Cu₅AlS₄ in No. 160, hydrogen substitutional on sulfur (HS) by ML-HSE (remark: further charges may be stable) => (0/-) level relative to the valence band maximum 0.57 eV
MgAl₂O₄ in No. 11, lithium substitutional on magnesium (LiMg) by ML-DD-RSH-CAM (remark: further charges may be stable) => (0/-) level relative to the valence band maximum 2.03 eV